Ge2 Ir2 S11 Si2 (R-3) | ML-r²SCAN+rVV10 shifted to the HSE06 gap | absorption threshold for vertical transitions at α = 1 μm⁻¹: 2.48 eV
C6H5CuN4O2S (P21/c) | ML-r²SCAN+rVV10 | estimated band gap volume deformation potential: 0.35 eV
Ir4 Si4 Zn3 (I-43m) | ML-r2SCAN | wavelength of the dip in reflectivity: 531 nm
NdGa3(BO3)4 (R32) | ML-r2SCAN | largest electromechanical coupling k_t²: 2.59 %
Al4 Ge6 Rh7 (Im-3m) | ML-r2SCAN | 450 nm reflectance: 51.0 %
Mg1 O4 W1 (P2/c), Cl incorporated on the O sublattice | ML-r²SCAN with HSE06 band edges (remark: further charges may be stable) | (0/1−) CTL below the CBM: 0.54 eV
In2 Ru1 Sc6 (P-62m) | ML-r2SCAN | ε2^inter(2 eV): 12.7
La8V4PAu3 (R-3m) | ML-r²SCAN+rVV10 | ε2^inter(1.5 eV): 27.9